# A fitted model's guesses for real and hypothetical materials (not first-principles results)

ML-DFT (r2SCAN) gives a (213̄0)-oriented surface of TiMnAuP in P6̄m2, no. 187 a H adsorption energy (r2SCAN) of -0.53 eV.

an ML model of the study of adsorption in HSE06 (starting from r2SCAN's structures) gives a (103̄)-oriented surface of VSnPt₃S₈ in P2₁, no. 4 a ΔE_H* (HSE06) of -0.61 eV.